Estimates for ideal, clean interfaces

We ran estimated r2SCAN+rVV10 on I4/mmm WSi2(110) on I-42m Cu2CdSnS4(001) (remark: this method failed a lab check: work of separation) and found that its work of separation is 1.5 J/m². We ran estimated r2SCAN+rVV10 on the B2 HoRh (110)/cubic MgAl$_2$O$_4$ (110) interface (remark: this method failed a lab check: work of separation) and found that its work of separation is 1.89 J/m². When the cubic Cu$_3$Au (111)/cubic CoSi (110) interface is calculated with estimated r2SCAN+rVV10, the work of separation is 2.79 J/m². When Im-3m Li(111) on Cmcm NbB(001) is calculated with estimated r2SCAN+rVV10, the work of separation is 2.42 J/m². When the hexagonal Nd (0001)/trigonal SiO$_2$ (10$\bar{1}$1) interface is calculated with estimated r2SCAN+rVV10 (remark: this method failed a lab check: work of separation), the work of separation is 2.54 J/m². We ran estimated r2SCAN+rVV10 on the tetragonal Cs$_2$HgO$_2$ (001)/L-Mg$_2$NF (001) interface and found that its work of separation is 0.75 J/m². When the ε-ZnO$_2$H$_2$ (001)/rhombohedral B (01$\bar{1}$2) interface is calculated with estimated r2SCAN+rVV10, the work of separation is 2.47 J/m². We ran estimated r2SCAN+rVV10 on the rock-salt KI (110)/cubic KCl (110) interface and found that its work of separation is 0.22 J/m². When Pmmn RuB2(110) on Pnma Cr3C2(001) is calculated with estimated r2SCAN+rVV10, the work of separation is 4.67 J/m². We ran estimated r2SCAN+rVV10 on Pm-3m SrZrO3(100) on I4/mmm Ba2ZrO4(001) and found that its work of separation is 2.62 J/m². We ran estimated r2SCAN+rVV10 on P63/mcm Hf5Ge3(0001) on Fd-3m Si(111) (remark: this method failed a lab check: work of separation) and found that its work of separation is 3.27 J/m². When the hexagonal Mg (10$\bar{1}$0)/hexagonal Tm (10$\bar{1}$1) interface is calculated with estimated r2SCAN+rVV10, the work of separation is 1.86 J/m². When Pnna SnWO4(010) on P-3m1 Ba3MgNb2O9(0001) is calculated with estimated r2SCAN+rVV10, the work of separation is 1.11 J/m². We ran estimated r2SCAN+rVV10 on the hexagonal Si$_3$N$_4$ (10$\bar{1}$0)/rhombohedral NaNO$_3$ (10$\bar{1}$4) interface and found that its work of separation is 0.87 J/m². We ran estimated r2SCAN+rVV10 on the orthorhombic HfTe$_5$ (010)/hexagonal Ru (0001) interface and found that its work of separation is 1.45 J/m². We ran estimated r2SCAN+rVV10 on Fm-3m Cu(111) on Cmcm Gd3NbO7(111) (remark: this method failed a lab check: work of separation) and found that its work of separation is 1.09 J/m². We ran estimated r2SCAN+rVV10 on the L12 ThRh$_3$ (100)/bcc Ta (100) interface and found that its work of separation is 6.16 J/m². When Fm-3m Cu(110) on Pm-3m K3AuO(110) is calculated with estimated r2SCAN+rVV10 (remark: this method failed a lab check: work of separation), the work of separation is 1.23 J/m². We ran estimated r2SCAN+rVV10 on the WC-type MoP (10$\bar{1}$1)/α-Cr$_2$O$_3$ (0001) interface (remark: this method failed a lab check: work of separation) and found that its work of separation is 2.07 J/m². We ran estimated r2SCAN+rVV10 on P-3m1 TiSe2(0001) on Pm-3m Ti3InN(111) and found that its work of separation is 1.88 J/m². When the trigonal CaMg$_2$N$_2$ (0001)/marcasite-type OsSb$_2$ (010) interface is calculated with estimated r2SCAN+rVV10, the work of separation is 0.68 J/m². When the stannite Cu$_2$CdSnTe$_4$ (101)/rhombohedral BiI$_3$ (01$\bar{1}$2) interface is calculated with estimated r2SCAN+rVV10, the work of separation is 0.36 J/m². When the fcc Pd (100)/MoSi2-type TaNi$_2$ (110) interface is calculated with estimated r2SCAN+rVV10, the work of separation is 4.75 J/m². When the cubic TiIr$_3$ (111)/fcc Pt (111) interface is calculated with estimated r2SCAN+rVV10, the work of separation is 5.39 J/m².